Learned estimates of DFT results (not first-principles results):

compound, space group, functional, interband contribution to ε_2 at 0.75 eV
Zn3InNi18Sb4Au6, Fm-3m, ML-r²SCAN, 55
Y8As3Te3Se, R-3m, ML-r2SCAN+rVV10, 24.1
Zr3Co4Cu, R-3m, ML-r²SCAN, 34.5
Au2Zn3Si, P-4m2, ML-r²SCAN, 49.9